Estimates, from a fitted model

# ML-estimated band gap [eV]; ML-estimated heat of formation [eV/atom]
Ag<sub>4</sub>NaSe<sub>4</sub> | 0.77, -0.30
Ca<sub>0.72</sub>Cd<sub>0.28</sub>O | 4.19, -2.75
SnCdAg<sub>2</sub>Te<sub>4</sub> | 0.70, -0.23
RbSmS<sub>1.74</sub>Se<sub>0.26</sub> | 3.31, -2.10
RbLu<sub>0.1</sub>Bi<sub>0.9</sub>S<sub>2</sub> | 1.26, -0.91
NiV<sub>2</sub>S<sub>4</sub> | 0.20, -0.94
AgLaGeSe<sub>4</sub> | 1.93, -1.02
Ti0.59Mg0.41N | 2.00, -1.59
TiPdF6 | 3.02, -2.76
Nd<sub>2</sub>TeO<sub>5</sub> | 3.76, -2.86
In<sub>2</sub>Cd<sub>10</sub>Mg<sub>3</sub>Te<sub>4</sub>S<sub>12</sub> | 2.17, -0.84
Li0.95Mg0.05NbO3 | 3.90, -2.80
KTbTi<sub>2</sub>O<sub>6</sub> | 3.25, -3.35
Rb2CdSnSe4 | 2.25, -0.95
Tl<sub>0.1</sub>SePb<sub>0.9</sub> | 0.26, -0.48
Cs<sub>2</sub>AgBi<sub>0.21</sub>Sb<sub>0.79</sub>Br<sub>6</sub> | 2.14, -1.23
CuGa<sub>3</sub>Cs<sub>2</sub>Se<sub>6</sub> | 1.78, -0.98
Zn<sub>2</sub>CsBBr<sub>2</sub>O<sub>3</sub> | 5.95, -1.98
BeLu<sub>2</sub>CCl<sub>4</sub> | 3.78, -1.87
AgSrB5O9 | 3.67, -2.56
InBa<sub>3</sub>ClO<sub>4</sub> | 3.84, -2.70
SnCs<sub>2</sub>I<sub>2</sub>Cl<sub>4</sub> | 2.51, -1.51
Dy<sub>4</sub>TiTe<sub>4</sub>O<sub>4</sub> | 0.15, -2.64
Sr<sub>0.01</sub>Ba<sub>0.99</sub>F<sub>2</sub> | 10.52, -4.19